Estimates, from a fitted model

For each compound: ML-estimated c-axis length [ångströms]; ML-estimated bulk modulus [GPa]; ML-estimated total thermal conductivity [W/(m K)]; ML-estimated Young's modulus E [GPa]
RhSiY (P-62m, hexagonal): 3.760 128 13.4 172
Ga$_{13}$Li$_7$ (R-3m, rhombohedral): 11.74 51 29.6 66
Si$_2$Ir$_2$Au (I4/mmm, tetragonal): 8.96 208 22.3 203
BaCaZrAs2 (I4/mmm): 17.44 52 1.85 81
Cl2Co4O21Pb6Si6 (P63/m): 7.18 77 1.53 92
Ag$_{0.6}$Na$_{0.4}$NbIn$_{0.01}$O$_3$ (R3c, rhombohedral): 16.04 135 1.35 130
MoFeN$_2$ (P6$_3$/mmc, hexagonal): 10.84 264 31.0 379
Se$_{0.0856}$B$_{4.1944}$C$_{0.66}$Si$_{0.06}$ (R-3m, rhombohedral): 15.00 191 39.3 363
PdBa$_2$C$_2$ (P-3m1, trigonal): 6.85 44.3 1.90 51
NaTlAg (P4/nmm): 6.02 32.8 36.8 30.6
CoLaBaO$_4$ (I4/mmm, tetragonal): 13.29 113 2.18 144
Ir$_2$KAs$_2$ (I4/mmm, tetragonal): 13.13 55 11.3 81
GeO8Rb6S (I41/amd): 11.41 35.3 0.82 37.4
Nd$_2$MnCs$_4$Cl$_{12}$ (R-3m, rhombohedral): 15.22 22.2 0.63 27.1
Ga$_3$Hf$_3$N$_2$ (P6$_3$/mcm, hexagonal): 12.57 170 18.8 234
LaZn$_{0.54}$Mg$_{0.06}$Sb$_2$ (P4/nmm, tetragonal): 10.73 64 7.2 79
AgNb$_2$YbNa$_2$O$_8$ (P-3m1, trigonal): 9.21 105 2.32 122
CuNdZn$_3$ (I4mm, tetragonal): 8.71 75 24.9 89
Ca7Hf(BSe3)6 (R-3): 13.25 29.8 1.13 37.8
RuCa$_3$KO$_6$ (R-3c, rhombohedral): 11.68 108 2.71 143
Tb2Be2SiO7 (P-421m): 4.759 175 4.06 223
Fe0.3102Co0.0198VSe2 (P-3m1): 8.31 65 2.23 86
Cd$_3$As$_{0.59}$P$_{1.41}$ (P4$_2$/nmc, tetragonal): 12.46 61 1.96 61
BaNa$_2$O$_2$ (I4/mmm, tetragonal): 7.92 58 3.27 85